Estimates from a network trained on simulations for possibly hypothetical materials.

Task: estimate the ML-r2SCAN+rVV10 with HSE06 band edges result for Fd-3m Ge(100) on P4/nmm NaMgAs(001).
Answer: valence offset (film less substrate) 1.06 eV

Q: What does ML-r2SCAN+rVV10 with HSE06 band edges give for Fm-3m LaN(100) on P63/mmc MoSe2(0001)?
A: The valence offset (film less substrate) is 0.70 eV.

Q: What does ML-r2SCAN+rVV10 with HSE06 band edges give for CuGaS2(110) (I-42d) covered by Nd2O3(0001) (P-3m1), lattice match 2 (remark: 4f levels left out)?
A: The valence offset (film less substrate) is -1.91 eV.

Q: What does ML-r2SCAN+rVV10 with HSE06 band edges give for AlN(10-10) (P63mc) covered by AgBr(111) (Fm-3m)?
A: The valence offset (film less substrate) is 0.60 eV.

Q: What does ML-r2SCAN+rVV10 with HSE06 band edges give for Bi2Al4O9(100) (Pbam) covered by HfO2(010) (Pbca), lattice match 2?
A: The valence offset (film less substrate) is -1.60 eV.

Task: estimate the ML-r2SCAN+rVV10 with HSE06 band edges result for PdSe2(001) (Pbca) covered by OsP2(001) (Pnnm).
Answer: valence offset (film less substrate) -0.35 eV

Q: What does ML-r2SCAN+rVV10 with HSE06 band edges give for CuInS2(110) (I-42d) covered by HfS2(0001) (P-3m1)?
A: The valence offset (film less substrate) is -0.99 eV.

Q: What does ML-r2SCAN+rVV10 with HSE06 band edges give for Pnnm RuSb2(101) on Fm-3m SrTe(100)?
A: The valence offset (film less substrate) is 0.94 eV.

Task: estimate the ML-r2SCAN+rVV10 with HSE06 band edges result for NaBr(110) (Fm-3m) covered by MgF2(110) (P42/mnm).
Answer: valence offset (film less substrate) -3.68 eV

Q: What does ML-r2SCAN+rVV10 with HSE06 band edges give for P4/nmm PrOI(001) on P42/mnm FeF2(110) (remark: 4f levels left out)?
A: The valence offset (film less substrate) is -0.87 eV.

Task: estimate the ML-r2SCAN+rVV10 with HSE06 band edges result for SnS2(0001) (P-3m1) covered by BaTe3(101) (P-421m).
Answer: valence offset (film less substrate) 1.66 eV

Q: What does ML-r2SCAN+rVV10 with HSE06 band edges give for Te(10-10) (P3121) covered by HfO2(110) (Fm-3m)?
A: The valence offset (film less substrate) is -2.24 eV.

Q: What does ML-r2SCAN+rVV10 with HSE06 band edges give for Y2O3(110) (Ia-3) covered by LaAlO3(01-12) (R-3c)?
A: The valence offset (film less substrate) is 0.88 eV.

Q: What does ML-r2SCAN+rVV10 with HSE06 band edges give for BeSe(100) (F-43m) covered by Rb2HgO2(001) (I4/mmm), lattice match 2?
A: The valence offset (film less substrate) is -0.09 eV.

Task: estimate the ML-r2SCAN+rVV10 with HSE06 band edges result for Bi2GeO5(110) (Cmc21) covered by Se(10-10) (P3121).
Answer: valence offset (film less substrate) 0.93 eV

Task: estimate the ML-r2SCAN+rVV10 with HSE06 band edges result for SrCaSn(001) (Pnma) covered by MoO3(100) (Pnma).
Answer: valence offset (film less substrate) -2.93 eV

Task: estimate the ML-r2SCAN+rVV10 with HSE06 band edges result for SiO2(10-10) (P3221) covered by CaWO4(001) (I41/a).
Answer: valence offset (film less substrate) 0.38 eV

Task: estimate the ML-r2SCAN+rVV10 with HSE06 band edges result for AlGaN2(010) (Pmc21) [wurtzite (10-10)] covered by Cu2ZnGeS4(001) (I-42m).
Answer: valence offset (film less substrate) 1.08 eV

Task: estimate the ML-r2SCAN+rVV10 with HSE06 band edges result for AgGaTe2(110) (I-42d) covered by K2PtS2(011) (Immm).
Answer: valence offset (film less substrate) -0.05 eV

Q: What does ML-r2SCAN+rVV10 with HSE06 band edges give for KPrO2(0001) (R-3m) covered by InGaP2(100) (P-4m2) [zincblende (110)] (remark: 4f levels left out)?
A: The valence offset (film less substrate) is -0.75 eV.

Q: What does ML-r2SCAN+rVV10 with HSE06 band edges give for Li2O(111) (Fm-3m) covered by SrO(100) (Fm-3m)?
A: The valence offset (film less substrate) is 0.15 eV.

Q: What does ML-r2SCAN+rVV10 with HSE06 band edges give for P4/nmm BiOI(001) on Fm-3m CaSe(100)?
A: The valence offset (film less substrate) is -1.85 eV.

Task: estimate the ML-r2SCAN+rVV10 with HSE06 band edges result for SiC(100) (F-43m) covered by TlBr(110) (Pm-3m).
Answer: valence offset (film less substrate) -0.15 eV

Q: What does ML-r2SCAN+rVV10 with HSE06 band edges give for KH(100) (Fm-3m) covered by RbLaO2(0001) (R-3m)?
A: The valence offset (film less substrate) is 2.04 eV.